ML estimates for real and hypothetical materials.

MgGa$_{2}$W$_{2}$SeS$_{7}$ in P2, #3 by ML-r2SCAN and r2SCAN+rVV10 -> ε(0) 9
In$_{0.1875}$Al$_{0.375}$Ga$_{0.4375}$As/In$_{0.25}$Al$_{0.4375}$Ga$_{0.3125}$As$_{0.5}$P$_{0.5}$ heterojunction (substrate: InP(001)) by ML-HSE06 + spin-orbit coupling (remark: this method failed a lab check) -> conduction band lineup (In$_{0.25}$Al$_{0.4375}$Ga$_{0.3125}$As$_{0.5}$P$_{0.5}$ measured from In$_{0.1875}$Al$_{0.375}$Ga$_{0.4375}$As) 0.2 eV